Within ML-HSE06 with spin–orbit coupling, Al0.125Ga0.875As/GaAs0.625Sb0.375 on GaAs(001) (remark: this method failed a lab check) is found to have an E<sub>v</sub>(Al<sub>0.125</sub>Ga<sub>0.875</sub>As) - E<sub>v</sub>(GaAs<sub>0.625</sub>Sb<sub>0.375</sub>) of -0.63 eV.
the In<sub>0.625</sub>Al<sub>0.1875</sub>Ga<sub>0.1875</sub>As–Hg<sub>0.5</sub>Mg<sub>0.5</sub>S heterointerface (substrate: InP(110)) was studied in ML-HSE06 with spin–orbit coupling (remark: this method failed a lab check), where its E<sub>v</sub>(In<sub>0.625</sub>Al<sub>0.1875</sub>Ga<sub>0.1875</sub>As) - E<sub>v</sub>(Hg<sub>0.5</sub>Mg<sub>0.5</sub>S) equals 1.23 eV.
the ZnS–ZnS<sub>0.625</sub>Se<sub>0.375</sub> heterointerface (substrate: Zn<sub>0.6875</sub>Cd<sub>0.3125</sub>S(001)) was studied in ML-HSE06 with spin–orbit coupling (remark: this method failed a lab check), where its E<sub>v</sub>(ZnS) - E<sub>v</sub>(ZnS<sub>0.625</sub>Se<sub>0.375</sub>) equals -0.27 eV.
the In<sub>0.0625</sub>Ga<sub>0.9375</sub>As–InP heterointerface (substrate: InP(001)) was studied in ML-HSE06 with spin–orbit coupling (remark: this method failed a lab check), where its E<sub>v</sub>(In<sub>0.0625</sub>Ga<sub>0.9375</sub>As) - E<sub>v</sub>(InP) equals 0.59 eV.